monoclinic intermetallic Y₃Ga₉CuRh₁₀ (C2, monoclinic)
functional: ML-r²SCAN
reflectance (550 nm): 54 %

tetragonal intermetallic Pd₅NiAu₄ (P4/mmm, tetragonal)
functional: ML-r²SCAN
reflectance (550 nm): 62 %

cubic intermetallic TiCrVRu (F4̄3m, cubic)
functional: ML-r²SCAN
reflectance (550 nm): 59 %

tetragonal intermetallic Nb₃ZrIn₂ (P4/mmm, tetragonal)
functional: ML-r²SCAN
reflectance (550 nm): 53 %

orthorhombic intermetallic Ba₄PtCu₃ (Pmm2, orthorhombic)
functional: ML-r²SCAN
reflectance (550 nm): 45 %

rhombohedral Y₂CoSi₄PPd₁₃ (R3m, rhombohedral)
functional: ML-r²SCAN
reflectance (550 nm): 53 %

TiPd6Au2 (Fmmm)
functional: ML-r²SCAN
reflectance (550 nm): 65 %

Zn2AlB2 (Cmmm)
functional: ML-r²SCAN
reflectance (550 nm): 63 %

tetragonal Pt₅InP (platinum indium phosphide) (P4/mmm, tetragonal)
functional: ML-r²SCAN
reflectance (550 nm): 60 %

Y4Mo7Ga6 (Im-3m)
functional: ML-r²SCAN
reflectance (550 nm): 55 %

orthorhombic Te₁₂Pb₃Si (Pmmm, orthorhombic)
functional: ML-r²SCAN
reflectance (550 nm): 65 %

tetragonal intermetallic Y₃RuPd₂ (P4/mmm, tetragonal)
functional: ML-r²SCAN
reflectance (550 nm): 49 %

triclinic ScPdSb (scandium palladium antimonide) (P1̄, triclinic)
functional: ML-r²SCAN
reflectance (550 nm): 47 %

VNi7 (R-3m)
functional: ML-r²SCAN
reflectance (550 nm): 69 %

tetragonal intermetallic ZnTiFe₄ (P4/mmm, tetragonal)
functional: ML-r²SCAN
reflectance (550 nm): 54 %

PdRhW2 (F222)
functional: ML-r²SCAN
reflectance (550 nm): 59 %